None of the values below was calculated or measured; each is a machine-learned estimate of what the named method would yield. Some random noise has been added.

What does surrogate HSE06 give for the defect-defect binding energy of Cd on the Ge sublattice and Al at an interstitial site side by side in Ge (Fd-3m) (remark: all defects neutral)? 1.7 eV.
For the pair stabilization energy (energy saved by combining two neutral defects into a neutral complex) for the Nb-on-Ge substitution and Mn occupying one Si site side by side in SiGe (F-43m), the surrogate HSE06 value is 2.9 eV.
For a system consisting of the defect in silicon made by adding Cl at an interstitial site to a single Al3V defect, the surrogate HSE06 incremental binding energy (separate cluster and interstitial minus the combined complex, all neutral) is 5.19 eV.
For substitutional P and one In atom in place of a host Ge atom side by side in Ge (Fd-3m), the defect-pair binding energy (all species neutral, positive for attraction) expected from surrogate HSE06 is 1.7 eV.
The entry for one Fe atom in place of a host Si atom directly beside substitutional Sr on the Si site in Si records the surrogate HSE06 pair dissociation energy (energy needed to split the neutral pair into isolated neutral defects) as about 2.2 eV.
In the case of the defect in germanium made by adding an interstitial Al atom to a cluster of one C substituted next to a vacancy, the incremental binding energy (separate cluster and interstitial minus the combined complex, all neutral) from surrogate HSE06 is 6.5 eV.
According to surrogate HSE06, the defect-pair binding energy (all species neutral, positive for attraction) for a single Cd atom replacing Ge and substitutional H on neighbouring sites in germanium equals about 1.41 eV.
